Q: What does ML-RPBE give for a (001)-oriented surface of Nb24Re2Mo14C7N (P4/nmm)?
A: The adsorption energy of H by RPBE is -0.08 eV.